Estimates, from a fitted model

For each compound: ML-estimated highest phonon frequency [cm⁻¹]; ML-estimated formation energy [eV per atom]; ML-estimated heat conductivity [W m⁻¹ K⁻¹]; ML-estimated average atomic volume [Å³]; ML-estimated Debye temperature θ_D [K]
CoMn3Na2O8 | 661 -1.9 3.24 11.23 450
C2Na2Rh | 1816 0.06 5.3 17.72 310
LaMoPO7 | 1197 -2.7 2.34 13.81 360
Fe0.9274Cu0.1636Al1.908O4 | 801 -2.9 7.1 9.72 690
In2PSb | 313 -0.23 7.1 29.4 240
Bi1.1Sb0.9Te3 | 151 -0.14 1.23 32.8 160
NaNiP | 386 -0.54 14.3 16.62 350
SmH3C3N0.06O5.94 | 3165 -1.5 1.72 10.50 350
CaF2HfNa2O7Ti2 | 845 -3.3 1.62 12.12 490
Cs2LiCd(CN)6 | 2030 -0.10 1.43 22.6 140
K2RbYCl6 | 290 -2.4 1.07 32.2 190
Ga4As2O9 | 919 -1.9 2.96 12.80 380
Na2PdBr4 | 260 -1.3 1.03 28.9 160
CoGa2Te4 | 241 -0.38 2.87 28.3 210
MnAg2GeS4 | 395 -0.51 0.64 22.0 230
Co2O6WZn | 790 -1.8 2.96 10.65 410
Hg0.95Cd0.05Te | 142 -0.18 1.18 33.6 140
Li1.6Na0.4BeF4 | 902 -3.4 2.46 10.94 450
Sc4Bi2O9 | 764 -3.0 2.98 13.47 430
Cs3TaS8 | 496 -1.1 0.73 30.1 150
N6O2Cl4 | 1610 0.12 1.71 19.26 170
Mn0.982Cr2.006Al0.0036Fe0.0004O4 | 668 -2.4 8.0 10.69 560
CoH4Ba2(BrO2)2 | 2469 -1.8 1.31 15.65 240
TmNiFeS4 | 372 -1.1 1.84 18.59 310
Br2O5 | 895 0.03 2.19 15.94 220
Na12Ca3Cr2P10 | 399 -0.66 1.74 22.6 330
ZnGeO3 | 715 -1.9 7.2 10.09 490
TlRhF7 | 635 -1.7 1.71 13.89 210
Bi4Ru2O11 | 716 -1.2 2.33 13.57 300
Mg2Si0.9Ge0.1O4 | 961 -3.2 6.5 10.13 760
Sr2CCl2O3 | 1703 -2.6 1.61 17.52 290
Te5Pd4 | 182 -0.37 18.0 22.6 210